# Surrogate-model predictions for real and hypothetical materials

When F on Te's site in Sb2Te3 (C2/m) (in the growth that favours it most) is calculated with ML-r²SCAN+rVV10 with HSE06 band edges (remark: further charges may be stable), the formation energy with Fermi level in mid gap is 0.94 eV.
When F at the O position in SrLi$_{2}$Mg$_{5}$O$_{7}$ (I$\bar{4}$, tetragonal) (growth conditions giving the lowest defect formation energy) is calculated with ML-r²SCAN with HSE06 band edges (remark: further charges may be stable), the formation energy with Fermi level in mid gap is -0.55 eV.
We ran ML-r²SCAN with HSE06 band edges on a Hf interstitial in Hf$_{7}$TiO$_{16}$ (P1, triclinic) (growth conditions giving the lowest defect formation energy) (remark: further charges may be stable) and found that its formation energy with Fermi level in mid gap is 0.93 eV.
When Al at the Si position in hafnium silicate (I4$_{1}$/amd, tetragonal) (growth conditions giving the lowest defect formation energy) is calculated with ML-r²SCAN with HSE06 band edges (remark: further charges may be stable), the formation energy with Fermi level in mid gap is -0.40 eV.